Estimated by a model fitted to DFT

rock-salt magnesium monoxide, nitrogen–tin defect pair (N_i–Sn_Mg)
functional: surrogate HSE06
E_bind (> 0 is attractive) for neutral pair from neutral constituents: 2.5 eV